All results below come from a machine-learned surrogate that estimates what the named method would give; none is a calculation or measurement. Some random noise has been added.

Estimated r2SCAN segregation energy (final minus initial energy as the dopant leaves the semiconductor interior for the best interface site) for a substitutional Sb atom sitting between the tantalum diboride (AlB2 type) film and the silicon(110) surface (remark: an idealized interface): -1.1 eV.
Going by estimated r2SCAN, the work of separation (relaxed, with the impurity staying on whichever surface gives the lower energy) for the rhodium(001)/polar orthorhombic hafnia-structured hafnium oxide (100) junction incorporating N at an areal density of 2.0 nm^-2 (remark: not checked against measurements) should be 0.83 J m⁻².
Density functional theory with estimated r2SCAN puts the best-site segregation energy (interface minus semiconductor interior) for substitutional In at the interface of silicon(001) with an overlayer of a-Hf2La2O7 (remark: an idealized interface; a learned potential made the glass) at -0.52 eV.
Note that the estimated HSE06 Eb for neutral defects (> 0 is attractive) for the nickel interstitial complexed with the fluorine interstitial (Ni_{i}–F_{i}) in 4H-SiC (P63mc) is 2.32 eV.
When the Mo<sub>Ge</sub>–S<sub>i</sub> complex in diamond-cubic Ge (No. 227) is treated with estimated HSE06, the binding energy (positive if they attract) (between neutral defects) is 1.2 eV.
This section concerns Sn at a site normally held by Ge at the interface between tin and germanium(111) (remark: an idealized interface), whose segregation energy (negative when the best interface site is more stable than a site inside the semiconductor) in estimated r2SCAN is -0.2 eV.
Within the estimated HSE06 approximation, the incremental interstitial binding energy for the defect in Si-I made by adding the Ag_i defect to a vacancy with one As on neighbouring lattice sites (remark: all defects neutral) takes the value 4.29 eV.
Estimated r2SCAN impurity-modified work of separation for hafnium carbide (001) covered first with a sheet density of 3.7e14 P atoms per cm² and then with yttrium(0001) (remark: not checked against measurements): 2.0 J m⁻².
We consider a cluster of one Ga and three Te substituted next to a vacancy in elemental silicon (remark: all defects neutral), for which the estimated HSE06 total cluster binding energy is 10.1 eV.
Here the complex binding energy (neutral pair from neutral constituents, positive means attraction) for Zn_i–Ag_i in quartz (silica) (P3_221) is given by estimated HSE06 as about 0.28 eV.
